Surrogate-model predictions

ML-predicted HSE06 hybrid DFT run on 4H-SiC in P63mc, C on Si's site next to Li on C's site (remark: shallow levels aren't counted) finished: (3-/2-) level's depth below the conduction band minimum = 0.38 eV
ML-predicted HSE06 hybrid DFT run on monoclinic hafnia in P2_1/c, Ti–Mn complex (Ti(Hf)–Mn(i)) finished: binding energy (positive means attraction) for Ti(Hf)[0] + Mn(i)[5+] → (Ti(Hf)–Mn(i))[5+] = 0.78 eV